Calculated results with some random noise added

Cl on C's site next to N on C's site in 4H-SiC in P63mc was studied in approximate HSE06, where its binding energy (positive if they attract) (Cl_C(+1) + N_C(+1) → Cl_C–N_C(+2)) equals -0.21 eV. Within approximate HSE06, Sn on Hf's site next to Y on Hf's site in monoclinic HfO2 is found to have a complex binding energy for total charge -1 of 0.26 eV. C on the N sublattice directly beside Mg on the B sublattice in h-BN was studied in approximate HSE06, where its binding energy (positive if they attract) (between neutral defects) equals 1.08 eV. The nearest-neighbour configuration of P substituting for Si and Zr substituting for Si in alpha-quartz SiO2 in P3221 was studied in approximate HSE06, where its binding energy (positive if they attract) (between neutral defects) equals 0.07 eV. Within approximate HSE06, a nearest-neighbor pair of F on the O site and a F_O substitution in monoclinic Ga2O3 (remark: at or just beyond a band edge in HSE06) is found to have a transition level above valence band (+2/0) of 4.48 eV. Within approximate r2SCAN, the interstitial Ta atom with charge +5 in Al2O3 in R-3c (corundum) (remark: 1 of the search's elastic bands or relaxations gave no result, which could hide a lower path; In r2SCAN a form with the displaced host atom further from the guest, or the host further rearranged, lies up to 0.3 eV below the lowest compact form) is found to have a migration barrier (along [0 0 1]) of 5.17 eV. Nb on the Zr site next to a vacant Zr site in monoclinic ZrO2 in P21/c was studied in approximate HSE06 (remark: v_Zr can rearrange into a lower defect), where its binding energy of the -3 complex equals 1.03 eV. Within approximate HSE06, the Al_Si-H_i complex in orthorhombic Si2N2O is found to have a binding energy (Fermi level at the conduction band's bottom) of -0.54 eV. Within approximate HSE06, Ge-site Hf with an adjacent Ge vacancy with charge -4 in rutile GeO2 is found to have an activation energy for migration (along [1 1 0]) of 3.08 eV. The 1NN complex of the Ti-on-Hf substitution with Al at a site normally held by Si in hafnon (HfSiO4) was studied in approximate HSE06, where its binding energy (positive if they attract) (between neutral defects) equals 0.24 eV. Aluminum replacing a carbon atom beside an Al_C substitution in diamond was studied in approximate HSE06, where its defect-pair binding energy for Al_C(0) + Al_C(0) → Al_C–Al_C(0) equals 2.76 eV. Within approximate HSE06, the Al_Sn-Zn_Sn complex in rutile SnO2 in P42/mnm is found to have a transition level for -2/-3 relative to the VBM of 1.74 eV. Ta in interstitial configuration in charge state +5 in YOF (rhombohedral) was studied in approximate r2SCAN (remark: In r2SCAN a form with the displaced host atom further from the guest, or the host further rearranged, lies up to 0.3 eV below the lowest compact form; In r2SCAN the search met a form with two or more host atoms on other elements' sites, 3.6 eV under the path's top; The r2SCAN search in 96 sites also met a path whose top is at only about 2.0 eV), where its energy barrier for diffusion (excluding formation) (within the (0 0 1) plane) equals 3.22 eV. Interstitially diffusing He in charge state 0 in InP in F-43m (zinc-blende) was studied in approximate HSE06, where its migration barrier (in all three dimensions) equals 1.3 eV. N in place of one Ge atom next to the Ge vacancy in diamond-cubic Ge was studied in approximate HSE06, where its association energy for N_Ge(0) + v_Ge(-2) → N_Ge–v_Ge(-2) equals 1.55 eV. Within approximate HSE06, substitutional O on the As site in the first coordination shell of an interstitial H atom in zinc-blende AlAs (remark: the host may rearrange around O_As–H_i(-2); at or just beyond a band edge in HSE06) is found to have a thermodynamic charge transition level (0/-2) from the valence band of 1.92 eV. Within approximate HSE06, mobile interstitial In in the +1 charge state in Sc2O3 in Ia-3 (bixbyite) is found to have a diffusion barrier (in all three dimensions) of 1.53 eV. Co atom at an interstitial site in charge state +1 in zircon, ZrSiO4 (unpaired electrons: 2) was studied in approximate r2SCAN (remark: By the program's test, r2SCAN's top is a crossing of two electronic states, and not a smooth saddle), where its rate-limiting migration barrier (along [0 0 1]) equals 1.06 eV. Within approximate HSE06, Ga replacing an As atom beside a C atom occupying an As site in zinc-blende GaAs is found to have a ε(-1/-2) − E_V of 0.81 eV. Ca at a site normally held by Ga in the first coordination shell of substitutional Sc on the Ga site in wurtzite GaN in P63mc was studied in approximate HSE06, where its binding energy (positive if they attract) (Fermi level at mid-gap) equals -0.1 eV. F on O's site next to interstitial H in rock-salt MgO was studied in approximate HSE06, where its binding energy of the neutral pair equals 4.47 eV. N substituting for O next to Y replacing a Hf atom in HfZrO4 in Pc (an ordered alloy) was studied in approximate HSE06 (remark: N_O–Y_Hf(+1) is lower with its parts further apart), where its binding energy for N_O(+2) + Y_Hf(-1) → N_O–Y_Hf(+1) equals 0.32 eV. Si atom at an interstitial site, q = +4 in LaAlO3 (rhombohedral) was studied in approximate r2SCAN (remark: r2SCAN's barrier changed by +0.31 eV from the smaller supercell to the larger, so it may not be converged in the cell's size), where its migration barrier (in all three dimensions) equals 0.72 eV. Within approximate HSE06, Se migration by the vacancy mechanism in WS2 in P63/mmc (bulk 2H, on S's site, paired with a vacancy of S, charge 0) (remark: At the highest saddle the closed shell isn't the lowest electronic state; If the spin changes on the way, to 2 unpaired electrons, the barrier in r2SCAN could be as low as 3.18 eV; If the spin changes on the way, to 2 unpaired electrons, the barrier in HSE06 could be as low as 3.23 eV) is found to have a migration barrier (within the (0 0 1) plane) of 3.49 eV.